Machine-learning estimates, not calculations

Rh (Fm-3m), vacancy-mediated I diffusion, fcc, on Rh's site, paired with a vacancy of Rh / ML-estimated r2SCAN / migration barrier: 1.68 eV